monoclinic ZnSnSbAs (Cc), interstitial H atom (H$_\text{i}$) by ML-HSE06 (remark: further charges may be stable) → donor level (+1/0) above E$_v$ 0.48 eV
ZnZrNb2O8 (P2), interstitial H by ML-r2SCAN with HSE06 band edges (remark: further charges may be stable) → donor level (+1/0) above E$_v$ 4.16 eV
monoclinic Rb$_2$CeSnS$_4$ (P2/m), S vacancy defect (VS) by ML-HSE06 (remark: further charges may be stable) → donor level (+1/0) above E$_v$ 0.91 eV
triclinic Ag$_{10}$Si$_4$O$_{13}$ (P$\bar{1}$), interstitial Li atom (Li$_\text{i}$) by ML-HSE06 (remark: further charges may be stable) → donor level (+1/0) above E$_v$ 1.60 eV